Estimated by a model fitted to DFT

| Compound | Space group | System | Theory | Remark | Result |
|---|---|---|---|---|---|
| orthorhombic Si2N2O | - | one Ag atom in place of a host Si atom next to the P_Si substitutional defect | ML-predicted HSE06 | shallow levels aren't counted | -1/-2 charge-state transition energy above the VBM 2.91 eV |
| α-Al2O3 | - | Re on Al's site next to Si on Al's site | ML-predicted HSE06 | shallow levels aren't counted | -1/-2 charge-state transition energy above the VBM 7.19 eV |
| HfZrO4 | Pc | Se-on-O substitution and a vacancy on the Zr sublattice side by side, an ordered alloy | estimated HSE06 | shallow levels aren't counted | +2/0 level, VBM-referenced 1.95 eV |
| monoclinic ZrO2 | P21/c | barium on the zirconium site paired with calcium at a zirconium site | ML-HSE06 | shallow levels aren't counted | thermodynamic 0/-2 level above the valence band 1.53 eV |
| rhombohedral LaAlO3 | R-3c | Fe substituting for Al next to a Sc atom occupying an Al site | estimated HSE06 | shallow levels aren't counted | E(+2/+1) − E_VBM 0.46 eV |
| diamond | - | complex of phosphorus in place of one carbon atom and an extra, interstitial potassium atom | ML-HSE06 | shallow levels aren't counted | thermodynamic charge transition level (+2/+1) from the valence band 3.34 eV |
| polar orthorhombic HfO2 | - | Al_Hf-Te_O complex | estimated HSE06 | shallow levels aren't counted | position of the +7/+5 level above the VBM 0.73 eV |
| zinc-blende InP | F-43m | C at a site normally held by In and Ga on the P sublattice side by side | ML-estimated HSE06 | shallow levels aren't counted | thermodynamic +2/+1 level above the valence band 0.34 eV |
| low quartz (SiO2) | - | Fe on Si's site next to Nb on Si's site | ML-predicted HSE06 | shallow levels aren't counted | location of ε(+2/+1) above the valence band edge 0.05 eV |
| 4H-SiC | - | single Bi atom replacing Si as a nearest neighbour of the Cl_C substitutional defect | ML-HSE06 | shallow levels aren't counted | 0/-1 level relative to the VBM 2.82 eV |
| molybdenite (MoS2) | P63/mmc | single Ag atom replacing Mo as a nearest neighbour of one C atom in place of a host S atom | ML-HSE06 | shallow levels aren't counted | transition level above valence band (0/-1) 0.52 eV |
| wurtzite AlN | P63mc | Si substituting for Al beside Cl on the N site | surrogate HSE06 | shallow levels aren't counted | location of ε(0/-1) above the valence band edge 5.44 eV |
| wurtzite BeO | P63mc | Ga-on-O substitution adjacent to a vacancy left by a missing Be atom | ML-estimated HSE06 | shallow levels aren't counted | location of ε(+5/+3) above the valence band edge 0.26 eV |
| wurtzite GaN | P63mc | Cl_N-Mn_Ga pair | ML-estimated HSE06 | shallow levels aren't counted | position of the +2/+1 level above the VBM 0.7 eV |
| rutile SnO2 | P42/mnm | complex of a V_O vacancy and an extra, interstitial Ni atom | ML-predicted HSE06 | shallow levels aren't counted | ε(+4/+3) above the valence band maximum 1.08 eV |
| zinc-blende GaAs | - | substitutional Si on the As site in the first coordination shell of Ni substituting for Ga | estimated HSE06 | shallow levels aren't counted | transition level for 0/-1 relative to the VBM 0.1 eV |
| β-Si3N4 | - | Ti_Si-Be_i pair | estimated HSE06 | shallow levels aren't counted | transition level above valence band (+2/+1) 1.93 eV |
| rock-salt MgO | - | K at a site normally held by Mg with a single Cl interstitial as its nearest neighbour | ML-HSE06 | shallow levels aren't counted | transition level above valence band (+1/0) 0.5 eV |
| c-In2O3 | - | nearest-neighbor pair of a Li atom at an interstitial site and C at an O site | estimated HSE06 | shallow levels aren't counted | location of ε(+5/+3) above the valence band edge 1.87 eV |
| fluorite CeO2 | - | extra C atom between lattice sites and the B_Ce substitutional defect on neighbouring sites | surrogate HSE06 | shallow levels aren't counted | transition level above valence band (-2/-3) 3.43 eV |
| β-Ga2O3 | C2/m | Fe_i-Mn_i pair | surrogate HSE06 | shallow levels aren't counted | (+2/+1) level measured from the valence band maximum 3.1 eV |
| α-quartz GeO2 | P3121 | complex of substitutional Sr on the Ge site and a single H interstitial at nearest-neighbour separation | surrogate HSE06 | shallow levels aren't counted | energy of the +2/+1 transition above the valence band top 0.5 eV |
| anatase TiO2 | - | one Zr atom in place of a host Ti atom paired with W on the Ti sublattice at nearest-neighbour distance | ML-HSE06 | shallow levels aren't counted | location of ε(+1/0) above the valence band edge 3.56 eV |
| hafnon (HfSiO4) | - | first-neighbour pair formed by Sc occupying one Si site and a single N atom replacing O | estimated HSE06 | shallow levels aren't counted | E(0/-1) − E_VBM 2.39 eV |
| SiGe, ordered as zinc blende (the real alloy is random) | - | Sn_Ge-V_Si complex | ML-HSE06 | shallow levels aren't counted | thermodynamic -1/-2 level above the valence band 0.81 eV |
| zinc-blende AlAs | F-43m | nearest-neighbour pair of the Ga_As substitutional defect and Zn substituting for Al | ML-HSE06 | shallow levels aren't counted | transition level above valence band (0/-1) 0.76 eV |
| tetragonal SrTiO3 | - | Fe in place of one Ti atom next to the Ti vacancy | ML-estimated HSE06 | shallow levels aren't counted | +1/0 charge-state transition energy above the VBM 0.87 eV |
| silicon | - | Pd_Si-O_i pair | estimated HSE06 | shallow levels aren't counted | transition level above valence band (0/-1) 0.94 eV |